Machine-learning estimates, not calculations

orthorhombic Ga(001)/orthorhombic Ni2Si(100) by estimated r2SCAN+rVV10 -> work of interfacial separation 2.8 J m-2
cubic Ti3AlN(100)/orthorhombic Al4CO4(010) by estimated r2SCAN+rVV10 (remark: this method failed a lab check: work of separation) -> work of interfacial separation 1.13 J m-2
cubic LuPd(110)/hexagonal BaNiO3(10-10) by estimated r2SCAN+rVV10 (remark: this method failed a lab check: work of separation) -> work of interfacial separation 3.33 J m-2
orthorhombic NiSi(001)/cubic Pt(110) by estimated r2SCAN+rVV10 -> work of interfacial separation 4.47 J m-2
cubic Ta(111)/cubic SrF2(111) by estimated r2SCAN+rVV10 (remark: this method failed a lab check: work of separation) -> work of interfacial separation 0.93 J m-2
Fm-3m K2Pt(110) on Ia-3 Gd2O3(110) by estimated r2SCAN+rVV10 -> work of interfacial separation 1.49 J m-2
tetragonal Ba2ZnN2(001)/cubic CoO(100) by estimated r2SCAN+rVV10 -> work of interfacial separation 1.06 J m-2
Fm-3m Ir(111) on P-31m Ta2N(0001) by estimated r2SCAN+rVV10 -> work of interfacial separation 6.64 J m-2
Pnnm PtGe2(010) on P63/mmc Tc(10-11) by estimated r2SCAN+rVV10 -> work of interfacial separation 3.57 J m-2
Im-3m V(110) on R-3m Bi2Te3(0001) by estimated r2SCAN+rVV10 (remark: this method failed a lab check: work of separation) -> work of interfacial separation 2.11 J m-2
cubic SrHg(110)/orthorhombic Bi2SiO5(110) by estimated r2SCAN+rVV10 (remark: this method failed a lab check: work of separation) -> work of interfacial separation 2.04 J m-2
tetragonal Nb5Ge3(110)/orthorhombic BaI2(101) by estimated r2SCAN+rVV10 (remark: this method failed a lab check: work of separation) -> work of interfacial separation 0.9 J m-2
cubic NaI(110)/cubic RuSi(110) by estimated r2SCAN+rVV10 -> work of interfacial separation 0.75 J m-2
cubic GaSb(100)/tetragonal CdSiAs2(101) by estimated r2SCAN+rVV10 -> work of interfacial separation 0.75 J m-2
rhombohedral LaCuO3(10-14)/cubic Sr3BiN(110) by estimated r2SCAN+rVV10 (remark: this method failed a lab check: work of separation) -> work of interfacial separation 1.88 J m-2
Zr(0001)/anatase-structured TiO2(101) interface by estimated r2SCAN+rVV10 (remark: this method failed a lab check: a work of adhesion's change between two substrates) -> work of separation (WoS) 2.72 J m-2
Fd-3m HfMo2(100) on P63/mmc Ti2GaC(0001) by estimated r2SCAN+rVV10 -> work of interfacial separation 4.26 J m-2
orthorhombic Cu3Sn(001)/cubic CuCl(100) by estimated r2SCAN+rVV10 (remark: this method failed a lab check: work of separation) -> work of interfacial separation 0.97 J m-2
rhombohedral LiPb(11-20)/cubic SmRh(111) by estimated r2SCAN+rVV10 -> work of interfacial separation 1.91 J m-2
orthorhombic SiSe2(100)/rhombohedral LiCoO2(10-14) by estimated r2SCAN+rVV10 -> work of interfacial separation 0.32 J m-2
tetragonal ZrSiSe(001)/cubic LaMg(100) by estimated r2SCAN+rVV10 -> work of interfacial separation 1.61 J m-2
cubic Ni(100)/tetragonal Cr5B3(101) by estimated r2SCAN+rVV10 -> work of interfacial separation 5.32 J m-2
cubic Y2C3(110)/tetragonal LaCuOSe(102) by estimated r2SCAN+rVV10 (remark: this method failed a lab check: work of separation) -> work of interfacial separation 1.47 J m-2
TaN(11-20) (P-62m)/cubic PrMg(100) by estimated r2SCAN+rVV10 -> work of interfacial separation 3.15 J m-2
orthorhombic NiB(110)/cubic YPt3(100) by estimated r2SCAN+rVV10 -> work of interfacial separation 3.92 J m-2
tetragonal Sn(100)/orthorhombic Li2PdO2(011) by estimated r2SCAN+rVV10 (remark: this method failed a lab check: work of separation) -> work of interfacial separation 0.57 J m-2
Cu3Au(111) on Y2Si2O7(110) (thortveitite structure) by estimated r2SCAN+rVV10 (remark: this method failed a lab check: a work of adhesion's change between two substrates) -> work of separation (WoS) 0.94 J m-2
cubic Ag(111)/monoclinic Nb2O5(100) by estimated r2SCAN+rVV10 (remark: this method failed a lab check: work of separation) -> work of interfacial separation 0.75 J m-2
tetragonal MnIr(110)/rhombohedral Al2O3(11-23) by estimated r2SCAN+rVV10 (remark: this method failed a lab check: work of separation) -> work of interfacial separation 2.14 J m-2
Pm-3m YB6(111) on P-3m1 Co2AlSi2(01-11) by estimated r2SCAN+rVV10 -> work of interfacial separation 2.13 J m-2
orthorhombic Nb2B3(010)/orthorhombic AuSn4(110) by estimated r2SCAN+rVV10 -> work of interfacial separation 2.95 J m-2
cubic LaPb3(110)/rhombohedral Mo3Te4(01-12) by estimated r2SCAN+rVV10 -> work of interfacial separation 1.2 J m-2